Surrogate-model predictions

HfO2 (Pca21), Mo on Hf's site next to Ti on Hf's site by ML-HSE06 => pairing energy (Mo_Hf^{0} + Ti_Hf^{0} -> (Mo_Hf-Ti_Hf)^{0}, positive means attraction) 0.08 eV
3C-SiC (F-43m, #216), Be replacing Si paired with the vanadium interstitial by surrogate HSE06 => pairing energy (Be_Si^{-1} + vanadium_i^{+3} -> (Be_Si-vanadium_i)^{+2}, positive means attraction) 3.48 eV
β-Ga2O3, I replacing O paired with Sb replacing Ga (I_O–Sb_Ga) by ML-HSE06 => pairing energy (I_O^{+1} + Sb_Ga^{0} -> (I_O-Sb_Ga)^{+1}, positive means attraction) 0.13 eV
AlN, Ba replacing Al paired with O replacing N (Ba_Al–O_N) by ML-HSE06 => pairing energy (Ba_Al^{-1} + O_N^{-1} -> (Ba_Al-O_N)^{-2}, positive means attraction) 0.94 eV
corundum (Al2O3), Ge replacing Al paired with Lu replacing Al (Ge_Al–Lu_Al) by estimated HSE06 => pairing energy (E_F at the CBM, positive means attraction) 0.92 eV